{"compound": "amorphous Co48Hf27Ti9W16", "method": "ML-r2SCAN", "remark": "a learned potential made the glass", "formation energy [eV/atom]": 0.0}
{"compound": "Mg3Au5Al6", "space_group": "Pmmn", "method": "ML-r2SCAN", "formation energy [eV per atom]": -0.5}
{"compound": "Y6Mg2Ti15Sn", "space_group": "I4/mmm", "method": "ML-r2SCAN", "plasma frequency [eV]": 1.5}
{"compound": "junction between In0.125Ga0.875As and Cd0.75Mg0.25Te, pseudomorphic on GaAs(001)", "method": "ML-HSE06 with spin–orbit coupling", "remark": "this method failed a lab check", "hole barrier from the first layer into the second [eV]": -0.3}
{"compound": "Co2VGa(331) surface", "space_group": "Fm-3m", "method": "an ML model of the study of adsorption in HSE06 (starting from r2SCAN's structures)", "adsorption energy of OH by HSE06 [eV]": -1.3}
{"compound": "amorphous Mg48Te26Se26", "method": "ML-r2SCAN+rVV10", "remark": "a learned potential made the glass", "Young's modulus [GPa]": 39}
{"compound": "BaGa2Si2O8", "space_group": "C2/c", "system": "point defect Bi(Ga)", "method": "ML-HSE06", "remark": "further charges may be stable", "transition level above valence band (0/-1) [eV]": 5.1}
{"compound": "Hg3CdIn2O4(BO3)2", "space_group": "Pbam", "system": "(110) surface", "method": "ML-r2SCAN", "ionization energy [eV]": 6.1}
{"compound": "melt-quenched amorphous B0.71Si0.13Al0.08Mg0.08O1.525", "method": "ML-r2SCAN+rVV10", "remark": "a learned potential made the glass", "formation energy [eV/atom]": -2.7}
{"compound": "Pm-3m VRh3(111) on R-3m GeSb2Te4(0001)", "method": "ML-r2SCAN+rVV10 with HSE06 band edges", "remark": "this method failed a lab check", "electron barrier [eV]": -0.1}
{"compound": "strontium dichloride", "space_group": "Pnma", "method": "ML-r2SCAN", "static dielectric constant": 8}
{"compound": "C24H20O10S2", "space_group": "P-1", "method": "ML-r2SCAN+rVV10", "bulk modulus [GPa]": 14}
{"compound": "SrAuGa", "space_group": "P63/mmc", "method": "ML-r2SCAN", "plasma frequency [eV]": 5.2}
{"compound": "Ba4Er3F17", "space_group": "P1", "method": "ML-HSE06", "remark": "4f levels left out", "predicted band gap [eV]": 9.1}
{"compound": "melt-quenched amorphous Hf0.59Sr0.23Zr0.18O1.77", "method": "ML-r2SCAN with HSE06's shift", "remark": "a learned potential made the glass; this method failed a lab check", "predicted Tauc gap [eV]": 5.4}
{"compound": "Cu2GeTeSe2", "space_group": "Imm2", "method": "ML-r2SCAN+rVV10", "bulk modulus [GPa]": 67}
{"compound": "HoGa", "space_group": "Cmcm", "system": "(130) surface", "method": "ML-r2SCAN", "surface energy [J/m²]": 1.2}
{"compound": "La2Ni3 on 6H-SiC(0001)", "method": "ML-r2SCAN", "interface energy [J/m²]": 1.0}
{"compound": "amorphous Sb12Ge13S75", "method": "ML-r2SCAN+D3", "remark": "a learned potential made the glass", "formation energy [eV/atom]": -0.1}
{"compound": "amorphous Co33C57B10", "method": "ML-r2SCAN", "remark": "a learned potential made the glass; the modulus is about 15% above a fully relaxed glass's", "Young's modulus [GPa]": 172}
{"compound": "Tl in Co at 800 K", "method": "ML-r2SCAN", "free energy of segregation to grain boundaries [eV]": -0.9}
{"compound": "Sc7O", "space_group": "I4/mmm", "method": "ML-r2SCAN", "predicted band gap [eV]": 0.0}
{"compound": "BaBeYSbO6", "space_group": "F-43m", "method": "ML-r2SCAN", "hole mass [m_e]": 2.0}
{"compound": "CuGeTeSe", "space_group": "P3m1", "method": "ML-HSE06", "predicted band gap [eV]": 0.0}
{"compound": "melt-quenched amorphous Sn0.66W0.17Si0.17O2.17", "method": "ML-r2SCAN with HSE06's shift", "remark": "a learned potential made the glass; this method failed a lab check", "predicted Tauc gap [eV]": 3.5}
{"compound": "MgAs2O6", "space_group": "C2/m", "method": "ML-r2SCAN", "hole mass [m_e]": 2.8}
{"compound": "Fm-3m SrF2(111) deposited on P21/c La2Si2O7(001)", "method": "ML-r2SCAN+rVV10", "remark": "this method failed a lab check", "work of separation [J/m²]": 0.9}
{"compound": "amorphous Si75Al10La8Sc7 oxide", "method": "ML-r2SCAN", "remark": "a learned potential made the glass", "formation energy [eV/atom]": -3.0}
{"compound": "Ti5AlVN8", "space_group": "P42/mnm", "method": "ML-r2SCAN", "formation energy [eV per atom]": -1.7}
{"compound": "Ho3LuMo4O16F4", "space_group": "P-1", "system": "for T = 300 K", "method": "ML-r2SCAN", "isotopically pure lattice thermal conductivity [W/(m K)]": 1.9}
{"compound": "Ni3Si on H-terminated diamond(001)", "method": "ML-r2SCAN", "interface energy [J/m²]": 2.2}
{"compound": "amorphous Al52Si40La8 oxynitride with 17% N", "method": "an ML model of a learned potential", "density [g/cm³]": 3.1}